A fitted model's guesses for known or invented materials (not first-principles results).

Ni₅Fe (Cmmm), (041)-oriented surface by an ML model of the study of adsorption in HSE06+D4 (starting from r2SCAN's structures) → OH adsorption energy (HSE06+D4) -0.67 eV
In₂ZrHf (P4/mmm), (100)-oriented surface by ML-r2SCAN meta-GGA → E_ads of CO (r2SCAN) -2.30 eV